Rough figures, taken from calculations and perturbed at random

crystal	symmetry	case	theory	remark	result
4H-carborundum	P6₃mc	C vacancy	approximate HSE	-	(+/0) level relative to the valence band maximum 1.87 eV
monoclinic hafnium(IV) oxide	-	Sn incorporated on the Hf sublattice next to the N interstitial	approximate HSE	N_i can rearrange into a lower defect	Eb for (Sn_Hf–Nᵢ)⁻ from Sn_Hf⁰ + Nᵢ⁻ (isolated defects minus complex) 0.59 eV
c-elemental silicon	-	substitutional Au dopant next to the Mn interstitial	approximate HSE	-	Eb for neutral pair from neutral constituents (isolated defects minus complex) 1.39 eV
zircon-type hafnium(IV) silicate	I4₁/amd	interstitial B (Bᵢ) diffusion, q=-1	approximate r²SCAN	-	barrier to migration in the [0 1 0] direction 1.22 eV
GaN	P63mc	Pt migration by the interstitial mechanism, wurtzite, charge 0	approximate r²SCAN	-	energy barrier for migration within the (0 0 1) plane 1.37 eV
2H-aluminium nitride	-	C incorporated on the N sublattice next to Li incorporated on the Al sublattice	approximate HSE	C_N–Li_Al can rearrange into a lower defect	Eb for (C_N–Li_Al)³⁻ from C_N⁻ + Li_Al²⁻ (isolated defects minus complex) -1.92 eV
monoclinic zirconium(IV) oxide	P2₁/c	Ca incorporated on the Zr sublattice next to Ca incorporated on the Zr sublattice	approximate HSE	the host may rearrange around Ca_Zr–Ca_Zr(-1); the host may rearrange around Ca_Zr–Ca_Zr(-2)	(-/2-) level relative to the valence band maximum 1.4 eV
α-aluminum(III) oxide	R-3c	Ca incorporated on the Al sublattice next to the H interstitial	approximate HSE	-	Eb for (Ca_Al–Hᵢ)²⁺ from Ca_Al⁺ + Hᵢ⁺ (isolated defects minus complex) -0.11 eV
fcc elemental rhodium	Fm-3m	diffusion of Rh-site Au via Rh vacancies	approximate r²SCAN	-	3D migration energy barrier Em 1.61 eV
zinc-blende GaAs	F-43m	interstitial H next to interstitial H	approximate HSE	-	Eb for (Hᵢ–Hᵢ)⁰ from Hᵢ⁻ + Hᵢ⁺ (isolated defects minus complex) 2.17 eV
cubic diamond (carbon)	-	substitutional Al dopant next to a substitutional B dopant	approximate HSE	-	(+/0) level relative to the valence band maximum -0.11 eV
low quartz (silicon(IV) oxide)	-	F incorporated on the O sublattice next to S incorporated on the O sublattice	approximate HSE	F_O–S_O(+1) has rearranged away from the named sites	(+/-) level relative to the valence band maximum 5.16 eV
ordered Hf₀.₅Zr₀.₅O₂	Pc	La incorporated on the Zr sublattice next to W incorporated on the Hf sublattice, ordered alloy	approximate HSE	-	(2+/+) level relative to the valence band maximum 0.88 eV
zinc-blende AlAs	F-43m	Te on As's site next to Te on As's site	approximate HSE	the host may rearrange around Te_As–Te_As(0)	Eb for EF at the CBM (isolated defects minus complex) -0.33 eV
beta-trisilicon tetranitride	P6₃/m	Mg incorporated on the Si sublattice next to Ti incorporated on the Si sublattice	approximate HSE	-	Eb for (Mg_Si–Ti_Si)⁰ from Mg_Si⁰ + Ti_Si⁰ (isolated defects minus complex) 0.73 eV
beta-gallium sesquioxide	-	Be incorporated on the Ga sublattice next to Be incorporated on the Ga sublattice	approximate HSE	-	Eb for neutral pair from neutral constituents (isolated defects minus complex) -0.31 eV